ML estimates for real and hypothetical materials:

| formula | space group | system | method | remark | result |
|---|---|---|---|---|---|
| AlSiMgOx glass (Al:Si:Mg = 49:36:15) | - | - | ML-r²SCAN with HSE06's shift | a learned potential made the glass; this method failed a lab check | estimated optical band gap (Tauc) 5.93 eV |
| Sr3Al3Ge2SbO14 | P321 | substitutional lithium on the strontium site (Li_Sr) | ML-DD-RSH-CAM | further charges may be stable | ε(-/0) − Ev 2.60 eV |
| Ca2PdCu3Ga4 | P-4m2 | - | ML-DFT-r2SCAN | - | estimated band gap 0.00 eV |
| a-SiO2/(B,Tc)Ox/a-HfO2 (B:Tc = 75:25 in the interlayer) | - | - | ML-DFT-r2SCAN | a learned potential made the glass; this method failed a lab check; the HfO2 is largely crystalline | threshold voltage shift -0.252 V |
| Ba2Sr6YbS9 | P-31m | - | ML-r²SCAN+rVV10 | - | electron effective mass m* 0.55 mₑ |
| sodium(110) in contact with magnesium titanate (10−14) | - | - | ML-r²SCAN+rVV10 | this method failed a lab check | work of separation 0.70 J/m^2 |
| AgNb0.75Ta0.25O3/PbTi0.75Zr0.25O3 heterojunction (substrate: Y0.5Bi0.5ScO3(001)) | - | - | an ML model of a dielectric-dependent hybrid + SOC | this method failed a lab check | valence band offset Ev(AgTa0.25Nb0.75O3) − Ev(PbZr0.25Ti0.75O3) -0.26 eV |
| iron(110) in contact with tetragonal zirconia-structured hafnium oxide (101) | - | - | ML-r²SCAN+rVV10 with HSE06 band edges | - | electron injection barrier 2.25 eV |